Surrogate-model predictions

Q: What does ML-predicted HSE06 give for a nearest-neighbor pair of a Si_i interstitial and Te replacing a C atom in 4H-SiC (remark: shallow levels aren't counted)?
A: The +4/+2 ionization level above the VBM is 1.1 eV.